Neural-network predictions for possibly hypothetical materials.

Crystal & Symmetry & Case & Theory & Remark & Result \\
\hline
Sb2S3 & Pnma & Sb vacancy, in the growth that favours it most & ML-r²SCAN+rVV10 with HSE06 band edges & further charges may be stable & formation energy ΔEf with the Fermi level at the center of the bandgap 0.59 eV \\
tetragonal AgCrSe4 & P-4m2 & - & ML-HSE & - & estimated Eg 0.00 eV \\
Pt(111) on a B-terminated HfB2(0001) substrate & - & - & ML-r²SCAN+rVV10 & this method failed a lab check & work of separation W_sep 4.57 J/m² \\
non-crystalline Si7Sb6S87 & - & - & ML-r²SCAN+D3 & a learned potential made the glass & E_form -0.10 eV atom⁻¹ \\
cubic NiPt(CP)6 & Fm-3m & at 300 K & ML-r²SCAN & - & lattice thermal conductivity without isotope scattering 11.1 W m⁻¹ K⁻¹ \\
Al6SnO11 & C2/m & - & ML-r²SCAN & - & clamped-ion dielectric permittivity ε(∞) 3.00 \\
tetragonal SrMgRu2Ge2 & P4mm & - & ML-r²SCAN & - & bulk modulus K 64 GPa \\
hexagonal MgRuAs & P-62m & (Mg_Ru + Ru_Mg) defect complex, charge: 0 & ML-r²SCAN & - & formation energy of a close antisite pair 2.07 eV \\
Al3Ru on amorphous HfO2 with 7 O/nm² between them & - & - & ML-r²SCAN & a learned potential made the glass & unrelaxed interfacial separation energy per unit area 3.30 J/m² \\
hexagonal MoFe7 & P-6m2 & - & ML-r²SCAN & - & electron-phonon resistivity at 300 K 33.0 μΩ-cm \\
non-crystalline 28.3Ga2O3·21.7In2O3·16.7B2O3·33.3GeO2 & - & - & ML-r²SCAN & a learned potential made the glass & static dielectric constant 10.3 \\
rhombohedral Cu24Si7AlO32 & R3 & - & ML-r²SCAN & - & bulk modulus K 114 GPa \\